Predictions of a model fitted to DFT (not calculations).

Calculations on TiHgS<sub>3</sub> in #194 with ML-DFT-r2SCAN yield a plasma energy of 0.70 eV. With ML-DFT-r2SCAN, we obtain for the NbKO<sub>3</sub> (0 0 1) surface in #129 an ionisation energy of 4.64 eV. Calculations on the junction between β-Ga<sub>1.25</sub>Al<sub>0.75</sub>O<sub>3</sub> and β-Al<sub>1.5</sub>In<sub>0.25</sub>Ga<sub>0.25</sub>O<sub>3</sub>, pseudomorphic on β-AlGaO<sub>3</sub>(010) with an ML model of a dielectric-dependent hybrid + spin-orbit coupling (remark: this method failed a lab check) yield a ΔE<sub>c</sub> (β-Al<sub>1.5</sub>In<sub>0.25</sub>Ga<sub>0.25</sub>O<sub>3</sub> relative to β-Al<sub>0.75</sub>Ga<sub>1.25</sub>O<sub>3</sub>) of 0.14 eV. Calculations on IrFeMnS<sub>4</sub> in #12 with ML-DFT-r2SCAN yield a mean linear CTE at 300 K of 10.3 ppm/K. With ML-DFT-r2SCAN, we obtain for the (010) surface of Ti5Al2Ta in Fmmm a WF of 4.34 eV. With ML-DFT-r2SCAN, we obtain for Cd7Ga3As3S7 in Pmm2 a bulk elastic modulus of 61 GPa. Calculations on Rh<sub>2</sub>CuV<sub>2</sub>Y<sub>3</sub> in #127 with ML-DFT-r2SCAN yield a plasma energy of 2.10 eV. Calculations on the TaB<sub>4</sub> (10-14) surface in #166 with ML-r²SCAN+rVV10 yield a specific surface energy of 2.58 J/m2. With ML-HSE06 + spin-orbit coupling, we obtain for the junction between InSb<sub>0.375</sub>P<sub>0.625</sub> and Ga<sub>0.25</sub>Al<sub>0.75</sub>Sb, pseudomorphic on AlSb(001) (remark: this method failed a lab check) a ΔE<sub>v</sub> (InP<sub>0.625</sub>Sb<sub>0.375</sub> relative to Al<sub>0.75</sub>Ga<sub>0.25</sub>Sb) of -0.07 eV. With ML-DFT-r2SCAN, we obtain for Pt<sub>32</sub>Pd<sub>7</sub>Zr<sub>4</sub>C in #187 a plasma energy of 3.35 eV. With ML-r²SCAN+rVV10 with HSE06 band edges, we obtain for P-3m1 AgScSe2(10-12) on Fd-3m Ge(111) a ΔE<sub>v</sub> (AgScSe<sub>2</sub> relative to Ge) of -0.76 eV. Calculations on ZnBeMg<sub>2</sub>S<sub>4</sub> in #146 with ML-DFT-r2SCAN yield a mean κ<sub>lat</sub> at 300 K with no phonon–isotope scattering (r2SCAN phonon BTE) of 12.1 W/(m·K). With ML-DFT-r2SCAN, we obtain for W<sub>7</sub>N<sub>8</sub> in #65 an E<sub>form</sub> of -0.39 eV per atom. With ML-r²SCAN+rVV10, we obtain for Cu(111) on Zr-ended SrZrO3(010) (orthorhombic perovskite structure) (remark: this method failed a lab check) a work of separation (WoS) of 1.14 J/m2. Calculations on the junction between In<sub>0.125</sub>Al<sub>0.8125</sub>Ga<sub>0.0625</sub>As and Al<sub>0.0625</sub>Ga<sub>0.9375</sub>As<sub>0.875</sub>P<sub>0.125</sub>, pseudomorphic on GaAs(001) with ML-HSE06 + spin-orbit coupling (remark: this method failed a lab check) yield a ΔE<sub>c</sub> (Al<sub>0.0625</sub>Ga<sub>0.9375</sub>As<sub>0.875</sub>P<sub>0.125</sub> relative to In<sub>0.125</sub>Al<sub>0.8125</sub>Ga<sub>0.0625</sub>As) of -0.06 eV. Calculations on the Nb<sub>9</sub>CsC<sub>6</sub>Se<sub>6</sub> (0001) surface in #162 with ML-DFT-r2SCAN yield a specific surface energy of 0.23 J/m2. With ML-r²SCAN+U, we obtain for SrZnNiF6 in P-31c (at 300 K) a phonon thermal conductivity of the isotopically pure crystal of 3.5 W/(m·K). Calculations on amorphous C59B20Si21 at 2.051 g/cm³ with ML-r²SCAN+rVV10 (remark: a learned potential made the glass) yield a formation energy per atom of 0.46 eV per atom. With ML-DFT-r2SCAN, we obtain for a dilute Hf solute in Au in P63/mmc an enthalpy of dissolution of the solute from its elemental form of -1.64 eV. Calculations on monolayer HfSe2 on ZrSiS with ML-r²SCAN+rVV10 yield an ideal work of separation (unrelaxed) of 0.27 J/m2. With ML-DFT-r2SCAN, we obtain for Mg<sub>3</sub>LaN<sub>3</sub> in #2 a predicted E<sub>g</sub> of 1.80 eV. With ML-DFT-r2SCAN, we obtain for the Cu<sub>3</sub>Al<sub>2</sub>Mn<sub>3</sub>Sr<sub>3</sub>S<sub>12</sub> (0 1 0) surface in #8 an ionisation energy of 4.90 eV. With ML-DFT-HSE06, we obtain for the ordered Zn<sub>0.25</sub>Cd<sub>0.75</sub>Te (1 1 4) surface in #115 (from the bulk band edges) an ionisation energy of 5.69 eV. With ML-r²SCAN+rVV10 with HSE06 band edges, we obtain for monolayer HfSe2 on IrTe2 (remark: this method failed a lab check) an n-type SBH of 0.30 eV. With ML-RPBE, we obtain for the Zr<sub>5</sub>Ge<sub>4</sub> (3 1 0) surface in #83 a RPBE-calculated hydrogen adsorption energy ΔE_H* of -1.07 eV. With ML-r²SCAN, from the Fermi surface, we obtain for Hf<sub>4</sub>KSe<sub>8</sub> in #166 a ⟨ω<sub>p</sub>⟩ of 2.26 eV. With ML-DFT (LDA), we obtain for Pd<sub>2</sub>NiV in #66 a shear modulus G of 95 GPa. Calculations on Fe<sub>5</sub>GaRb<sub>9</sub>Cl<sub>23</sub> in #8 with ML-DFT-HSE06 yield a predicted E<sub>g</sub> of 0.91 eV. Calculations on V<sub>3</sub>NdSe<sub>2</sub> in #223 with ML-DFT-r2SCAN (remark: without LO-TO splitting) yield a top zone-centre optical mode of 282 cm⁻¹. With an ML model of a dielectric-dependent hybrid + spin-orbit coupling, we obtain for the junction between AgTaO<sub>3</sub> and BaSnO<sub>3</sub>, pseudomorphic on NdGaO<sub>3</sub>(001) (remark: this method failed a lab check) a ΔE<sub>c</sub> (BaSnO<sub>3</sub> relative to AgTaO<sub>3</sub>) of -0.52 eV. With ML-r²SCAN with hybrid band edges, we obtain for amorphous Hf0.9Ti0.1O2 on 4H-SiC (remark: a learned potential made the glass; this method failed a lab check) a ΔE<sub>c</sub> (Hf<sub>0.9</sub>Ti<sub>0.1</sub>O<sub>2</sub> relative to 4H-SiC) of 0.55 eV. Calculations on the (11-20) surface of K6PdPb2 in R-3m with ML-RPBE yield an adsorption energy of CO calculated with the RPBE functional of -0.58 eV.